## lanthanum(III) selenite (Pnma), fluorine substitutional on oxygen (F_O)
ML-DD-RSH-CAM results
remark: further charges may be stable
trap level E_t − E_v (+/0): 2.98 eV

## Y₂Ti₉Al₆Ni₁₈ (C2/c)
ML-HSE06 hybrid DFT results
estimated VBM–CBM gap: 0.00 eV

## CuMg₃₀FeO₃₂ (P4/mmm), vacancy-mediated copper self-diffusion, ion charge: 2, path: the easiest
ML-HSE06 on a learned potential's paths results
barrier height for migration: 1.95 eV

## divanadium pentoxide (Cmcm)
ML-r2SCAN and r2SCAN+rVV10 results
electronic contribution to the dielectric constant: 4.58

## LiSn₃ (Pm3̄m)
ML-r2SCAN+rVV10 results
estimated VBM–CBM gap: 0.00 eV

## Fr₅O₆At (C2/m), (100) face
ML-r2SCAN+rVV10 results
VBM depth below vacuum: 3.10 eV

## Lu₂GeO₄(CO₃) (P1̄)
ML-r2SCAN meta-GGA results
remark: without LO-TO splitting
ω_max(Γ): 1475 1/cm

## Cs₂PuThAu₂S₆ (P31m)
ML-r2SCAN+rVV10 results
m_h*: 1.88 m_e